Surrogate-model predictions

{"compound": "cubic ZrIr3(111) deposited on pyrite-type PdSb2(100)", "method": "ML-r²SCAN+rVV10", "work of separation [J/m²]": 2.57}
{"compound": "I41/amd YSi2(001) on Fm-3m CaF2(110)", "method": "ML-r²SCAN+rVV10", "remark": "this method failed a lab check: work of separation", "work of separation [J/m²]": 0.44}
{"compound": "fcc Pt(100) deposited on tetragonal CaHCl(001)", "method": "ML-r²SCAN+rVV10", "remark": "this method failed a lab check: work of separation", "work of separation [J/m²]": 0.64}
{"compound": "cubic LaSb(100) deposited on hcp Os(0001)", "method": "ML-r²SCAN+rVV10", "work of separation [J/m²]": 2.57}
{"compound": "cubic HfRu(100) deposited on cubic SrCl2(110)", "method": "ML-r²SCAN+rVV10", "remark": "this method failed a lab check: work of separation", "work of separation [J/m²]": 0.95}
{"compound": "β-Mn-type Mo3Al2C(100) deposited on ε-Cu15Si4(100)", "method": "ML-r²SCAN+rVV10", "work of separation [J/m²]": 3.67}
{"compound": "Im-3m Nb(111) on Cmmm BiTi8O7(010)", "method": "ML-r²SCAN+rVV10", "work of separation [J/m²]": 2.5}
{"compound": "cubic Laves phase YNi2(111) deposited on orthorhombic GeF2(101)", "method": "ML-r²SCAN+rVV10", "remark": "this method failed a lab check: work of separation", "work of separation [J/m²]": 3.3}
{"compound": "rhombohedral MoS2(0001) deposited on tetragonal KAlF4(001)", "method": "ML-r²SCAN+rVV10", "work of separation [J/m²]": 0.12}
{"compound": "Zn(0001) on Mo-ended SrMoO3(001) (cubic perovskite structure)", "method": "ML-r²SCAN+rVV10", "remark": "this method has passed no lab check, and failed one on pairs that react", "work of separation [J/m²]": 1.25}
{"compound": "cubic AlSb(110) deposited on orthorhombic BiInO3(010)", "method": "ML-r²SCAN+rVV10", "work of separation [J/m²]": 1.62}
{"compound": "tetragonal Mo2B(211) deposited on tetragonal CuAu(001)", "method": "ML-r²SCAN+rVV10", "work of separation [J/m²]": 3.9}